To the reader: each result here is what a machine-learned model estimates the named functional would give, not a calculation or measurement. Some random noise has been added.

The estimated HSE06 number for the binding energy (energy released when two neutral defects form a neutral pair) of Ge with Hf at an interstitial site sitting right next to one vanadium atom in place of a host Ge atom is 1.5 eV.
For a film of Ta(110) on δ-MoN-type MoN(10-10) with an amount of C equivalent to 0.56 ML at the interface (remark: not checked against measurements), the relaxed adhesion energy (work per area to split the interface, minimized over which surface keeps the impurity) expected from estimated r2SCAN is about 1.9 J/m².
Estimated r2SCAN puts the relaxed separation energy per unit area for Mg(0001) bonded to MgO(001) (rock salt structure) with O at a dose of 9.3e14 cm^-2 in between (remark: not checked against measurements) at 2.0 J/m².
We report the estimated r2SCAN+rVV10 work of separation (relaxed, with the impurity staying on whichever surface gives the lower energy) for Sn(100) in contact with rock salt-type LiF(001) across an interface containing 9.9e14 O atoms per square centimetre (remark: this method failed a lab check: a work of adhesion's change between two substrates) as 0.35 J/m².
We report the estimated HSE06 pair stabilization energy (energy saved by combining two neutral defects into a neutral complex) for interstitial Ag directly beside Cd on a host lattice site in Si as 1.8 eV.
Entry for the 1NN complex of N substituting for S with Sc substituting for W in monolayer WS2: estimated HSE06 association energy (energy released on pairing, with all species neutral) = about 0.9 eV.
Estimated r2SCAN | an interstitial Pt atom at the interface between La4Rh3 and Si(111) (remark: an idealized interface) | segregation energy | about -2.1 eV
For an overlayer of Ru(0001) on HfO2(001) (tetragonal zirconia structure) with 7.9 N atoms per square nanometre at the buried interface (remark: not checked against measurements), the relaxed work of separation (impurity left on the energetically preferred surface) expected from estimated r2SCAN is 0.8 J/m2.
With estimated HSE06, the attachment energy (one extra neutral interstitial joining a neutral cluster, positive if bound) for Ta at an interstitial site added to a vacancy decorated with one Se on adjacent substitutional sites in Ge is about 2.7 eV.
The predicted interface segregation energy (lowest-energy interface site minus semiconductor bulk site) for a single S atom replacing Si located at the Si(111)/Ir2Si boundary (remark: an idealized interface), using estimated r2SCAN, is -2.8 eV.
